ML-r²SCAN gives Al2Pd3Ti4 [C2/m] an interband ε2 (5 eV) of 9.0. ML-r²SCAN gives Sb3SeY4 [P2] an interband ε2 (1 eV) of 2.15. ML-r²SCAN gives AlCoGeS4 [Pmma] a hole mass (along c) of 2.73 m_e. ML-HSE06 + spin-orbit coupling predicts that the GaP0.625As0.375–In0.3125Ga0.6875As0.3125P0.6875 heterointerface, pseudomorphic on ZnS0.4375Se0.5625(001) has a predicted second layer's gap of 1.74 eV. ML-r²SCAN gives O2PSc2 [I4/mmm] a mean sound speed of 3.66 km/s. ML-r²SCAN predicts that GaMg2Pt4Rh3Si3 [P3m1] has a states at Fermi level with spin-orbit coupling of 0.327 per eV per atom. ML-r2SCAN+rVV10 gives Nb5O15V [P21/m] a volume of 13.3 Å³/atom. ML-r²SCAN predicts that AlInLi2Te4 [I-42m] has a largest longitudinal g of 32 mV m/N. ML-r²SCAN gives Ca3Mn2Rh [P4/mmm] a Curie Weiss temperature of -283 K. ML-r²SCAN gives Ag5Pd4Rh2 [Pmna] an absorption of a small sphere in water (700 to 1350 nm) of 3.71 μm²/μm³. ML-r²SCAN predicts that La2HfTe5 [Pnma] has a volume of 31.2 Å³/atom. ML-r²SCAN predicts that K3BF6 [P42/mnm] has a Young's modulus of 29.7 GPa.